These calculated values have been blurred a little, so none is exact.

Q: What is the approximate hybrid DFT (HSE06) dopant energy at the interface relative to that in bulk In0.5Ga0.5P for Cu as an interstitial at the interface of In0.5Ga0.5P on GaAs(001) (1.56×10¹⁴ per cm²)? A: 0.04 eV.
Question: For Sb_Si at the GaP/Si(001) heterointerface (1.69×10¹⁴ per cm²), what is the energy difference ΔE (substitutional site in the 2nd Si atomic plane minus main interfacial site) in approximate DFT (r2SCAN)? Answer: 0.0 eV.
Within approximate DFT (r2SCAN), the metastable trap level Et − Ev (-1/0) for H in an interstitial position (H_i) in HfZrO4 (HZO) (Pc, an ordered alloy) comes to 2.07 eV.
For O migration by the vacancy mechanism in MoS2 (P63/mmc, bulk 2H, on S's site, paired with a vacancy of S, charge 0) (remark: At the highest saddle the closed shell isn't the lowest electronic state; If the spin changes on the way, to 2 unpaired electrons, the barrier in r2SCAN could be as low as 2.74 eV; If the spin changes on the way, to 2 unpaired electrons, the barrier in HSE06 could be as low as 2.54 eV), the migration barrier in the (0 0 1) plane at the approximate hybrid DFT (HSE06) level of theory is 2.97 eV.
Here the Schottky barrier height for holes for the tetragonal Ti5Te4(110)/monoclinic indium niobate (010) contact (remark: this method failed a lab check: a barrier's change between two metals on one substrate) is given by approximate r2SCAN+rVV10 with HSE06 band edges as 4.54 eV.
With the approximate hybrid DFT (HSE06) functional, the binding energy for neutral pair from neutral constituents (positive if bound) for Nb on Ti's site next to interstitial H in anatase TiO2 (I41/amd) works out to about 0.09 eV.
Question: For a-Ti0.62(Si,Ge)0.38/Si0.5Ge0.5 (contact sample 1, dopant: B on Ge, plane 2, site 3, NN: 2 Ge, 2 Si), what is the electron barrier height shift in approximate HSE06+SOC? Answer: 0.43 eV.
The approximate DFT (r2SCAN) data give the strongest segregation energy for Ti with Ta in solid solution (850 K) as about -0.4 eV.
Within the approximate r2SCAN+rVV10 approximation, the work per unit area to separate the interface into two free surfaces for hcp erbium(10-10) deposited on cubic niobium-tin(100) takes the value about 3.37 J/m^2.
According to approximate r2SCAN+rVV10, the work per unit area to separate the interface into two free surfaces for cubic gallium phosphide (100) deposited on orthorhombic lanthanum scandate (100) equals 0.62 J/m^2.
For the Mg-W pair (Mg_Hf–W_Hf) in HfZrO4 (HZO) (Pc, an ordered alloy), we find the approximate hybrid DFT (HSE06) trap level Et − Ev (-2/-1) to be 3.94 eV.
